Machine-learning estimates for real and hypothetical materials

- radium manganese fluoride RaMn2F6 (space group P-31m): ML-r2SCAN+U shifted to the HSE06 gap estimated onset energy in excess of the band gap Eg 1.654 eV